# Learned estimates of DFT results (not first-principles results)

According to ML-r2SCAN shifted to the HSE06 gap, At1 Mg2 N1 [R-3m] has an index of refraction n for 589 nm light of 2.62.
At the ML-r2SCAN shifted to the HSE06 gap level, Al1 Cs2 F4 H1 [P4/mmm] shows an index of refraction n for 589 nm light of 1.51.
According to ML-r2SCAN+rVV10 shifted to the HSE06 gap, Ce1 Cl1 F5 Rb2 [I4mm] has an index of refraction n for 589 nm light of 1.57.
At the ML-r2SCAN+rVV10 shifted to the HSE06 gap level, C12H18BBrN3Ta [P-1] shows an index of refraction n for 589 nm light of 1.89.
At the ML-r2SCAN+rVV10 shifted to the HSE06 gap level, Cl2 F4 Pa1 Tl2 [C2/m] shows an index of refraction n for 589 nm light of 1.82.
At the ML-r2SCAN+U+rVV10 shifted to the HSE06 gap level, CsYCrCl6 [C2] shows an index of refraction n for 589 nm light of 1.65.
At the ML-r2SCAN+rVV10 shifted to the HSE06 gap level, Br1 Cl1 Np1 Se2 [P-1] shows an index of refraction n for 589 nm light of 2.63.
According to ML-r2SCAN+rVV10 shifted to the HSE06 gap, C16H16CuN2O10 [P-1] has an index of refraction n for 589 nm light of 1.78.
At the ML-r2SCAN+rVV10 shifted to the HSE06 gap level, C10H10Cl2N2Pt [P-1] shows an index of refraction n for 589 nm light of 1.97.
According to ML-r2SCAN shifted to the HSE06 gap + SOC, rubidium thorium fluoride (Rb2ThF6) [Ccc2] has an index of refraction n for 589 nm light of 1.51.
At the ML-r2SCAN shifted to the HSE06 gap level, O4 Se6 Si5 [C222_1] shows an index of refraction n for 589 nm light of 2.00.
According to ML-r2SCAN shifted to the HSE06 gap, lithium magnesium fluoride (Li14MgF16) [I4/mmm] has an index of refraction n for 589 nm light of 1.39.